Approximate values: calculated results with some random noise added.

For the binding energy (positive if they attract) (between neutral defects) of the ($\mathrm{Be_{In}}$–$\mathrm{Mg_{In}}$) defect complex in zinc-blende indium monophosphide, approximate HSE06 yields 0.43 eV.
Within the approximate HSE06 approximation, the binding energy (positive if they attract) (between neutral defects) for the ($\mathrm{S_{O}}$–$\mathrm{N_{i}}$) defect complex in monoclinic hafnium(IV) oxide (remark: S_O–N_i(0) can rearrange into a lower defect; S_O–N_i can rearrange into a lower defect; N_i can rearrange into a lower defect; a level of S_O–N_i may be missing) takes the value about -0.2 eV.
Applied to the ($\mathrm{Al_{Ga}}$–$\mathrm{V_{N}}$) defect complex in wurtzite gallium mononitride, approximate HSE06 gives the binding energy (positive if they attract) (between neutral defects) as -1.10 eV.
Within approximate HSE06, the binding energy (positive if they attract) (between neutral defects) for B on C's site next to O on C's site in 4H-SiC (P63mc) comes to 2.83 eV.
In approximate HSE06, the binding energy (positive if they attract) (between neutral defects) associated with the ($\mathrm{C_{As}}$–$\mathrm{V_{B}}$) defect complex in cubic boron monoarsenide is about 0.77 eV.
According to approximate HSE06, the binding energy (positive if they attract) (between neutral defects) for the ($\mathrm{C_{O}}$–$\mathrm{Si_{Ga}}$) defect complex in beta-gallium sesquioxide (C2/m) equals about 0.74 eV.
The entry for Mg on Hf's site next to interstitial Li in monoclinic HfO2 (P21/c) records the approximate HSE06 binding energy (positive if they attract) (between neutral defects) as 4.9 eV.
With the approximate HSE06 functional, the binding energy (positive if they attract) (between neutral defects) for the ($\mathrm{In_{Ge}}$–$\mathrm{P_{Ge}}$) defect complex in diamond-cubic germanium works out to 1.2 eV.
The entry for the ($\mathrm{Ag_{Zn}}$–$\mathrm{Zn_{i}}$) defect complex in wurtzite zinc monoxide (P6$_3$mc) records the approximate HSE06 binding energy (positive if they attract) (between neutral defects) as about 3.3 eV.
With approximate HSE06, the binding energy (positive if they attract) (between neutral defects) for N on O's site next to W on Hf's site in HfZrO4 (Pc, an ordered alloy) (remark: a level of N_O–W_Hf may be missing) is 2.23 eV.
The binding energy (positive if they attract) (between neutral defects) that approximate HSE06 assigns to the ($\mathrm{Hf_{Al}}$–$\mathrm{N_{O}}$) defect complex in rhombohedral lanthanum aluminium oxide is about 3.85 eV.
According to approximate HSE06, the binding energy (positive if they attract) (between neutral defects) for the ($\mathrm{Sr_{Hf}}$–$\mathrm{Ta_{Hf}}$) defect complex in ferroelectric orthorhombic hafnium(IV) oxide equals about 3.61 eV.
